- Y2MgZn3InPdRh5 in #127: ML-r²SCAN unscreened intraband plasma energy 3.91 eV
- Ni4Au2Si7 in #12: ML-r²SCAN DOS at EF 0.206 per eV per atom